Every entry in this file is a machine-learned estimate of what the listed functional would return, not a calculated or measured result. Some random noise has been added.

For a substitutional Sb atom at the interface that Si(110) forms with LaGe (remark: an idealized interface), the interface segregation energy expected from surrogate r2SCAN is -1.8 eV.
Turning to Cl at an interstitial site at the junction of Rh and Si(001) (remark: an idealized interface), the surrogate r2SCAN segregation energy per dopant atom amounts to -2.57 eV.
Turning to interstitial W at the interface of Ta2B (relaxed from COD 1511330) on Si(001) (remark: an idealized interface), the surrogate r2SCAN interface segregation energy (referenced to the dopant inside the semiconductor, negative if the best interface site attracts it) amounts to -2.75 eV.
Next is the Li interstitial at the buried interface of TiB-covered Si(001) (remark: an idealized interface), where surrogate r2SCAN puts the dopant segregation energy at about -0.38 eV.
Going by surrogate r2SCAN, the dopant segregation energy for S at a site normally held by Si at the plane of contact between YIn3 and Si(110) (remark: an idealized interface) should be about -3.1 eV.
For a substitutional As atom at the interface that Si(111) forms with Y (remark: an idealized interface), the surrogate r2SCAN segregation energy per dopant atom is about -2.5 eV.
Question: For interstitial O at the interface between amorphous Hf0.9Si0.1O1.45N0.36 and SiGe(001) (remark: an idealized interface; a learned potential made the glass), what is the minimum segregation energy (interface minus semiconductor interior, at the most favourable site) in surrogate r2SCAN? Answer: 0.1 eV.
The entry for a single Li interstitial placed at the GdSi (FeB type)-on-SiGe(110) interface (remark: an idealized interface) records the surrogate r2SCAN best-site segregation energy (interface minus semiconductor interior) as 0.0 eV.
For the Ir (fcc)/Si(111) interface with interstitial Li (remark: an idealized interface), the surrogate r2SCAN minimum segregation energy (interface minus semiconductor interior, at the most favourable site) is about -1.7 eV.
Result for the LaB6/Si(001) interface with an extra Li atom between lattice sites (remark: an idealized interface), surrogate r2SCAN level, segregation energy (dopant energy at the best interface site minus that inside the semiconductor): about -0.8 eV.
The surrogate r2SCAN prediction for the segregation energy (best interface site versus semiconductor bulk, negative values favour pile-up) of a single Al interstitial sitting between the Sb film and the Si(001) surface (remark: an idealized interface) is -2.3 eV.
Question: For Be occupying one Si site at an interface site in the LaSi2/SiGe(001) stack (remark: an idealized interface), what is the best-site segregation energy (interface minus semiconductor interior) in surrogate r2SCAN? Answer: -0.9 eV.
